Machine-learning estimates.

ML-r2SCAN+rVV10 run on Pd2Se3 in R-3c, rhombohedral finished: bulk modulus = 102 GPa
ML-r2SCAN on a learned potential's paths run on scandium disilicate in C2/m, monoclinic, Sc vacancy diffusion, ion charge: 3, path: the easiest finished: migration barrier = 1.76 eV
ML-r²SCAN run on Ti3Hf2C4 in I4/m, tetragonal, (120) surface finished: surface energy = 2.21 J/m²
ML-HSE06 + spin-orbit coupling run on In0.25Ga0.75As0.1875P0.8125/Ga0.875In0.125As on GaAs0.75Sb0.25(001) (remark: this method failed a lab check) finished: hole barrier from the first layer into the second = -0.23 eV
ML-r2SCAN+rVV10 with HSE06 band edges run on CaI2 (0001) with an YSb (100) overlayer (remark: this method failed a lab check) finished: electron barrier = 1.15 eV
ML-r²SCAN run on amorphous SiO2–HfO2 dielectric stack incorporating a layer of Zr–Li–O with cation fractions of 75% Zr and 25% Li (remark: a learned potential made the glass; this method failed a lab check; the HfO2 is largely crystalline) finished: threshold shift = -0.362 V
ML-r²SCAN run on BeAg2SiSe4 in I-4, tetragonal, (110) surface finished: adsorption energy of CO by r2SCAN = -0.68 eV
an ML model of a learned potential run on a-S78Te22 finished: density = 3.10 g/cm³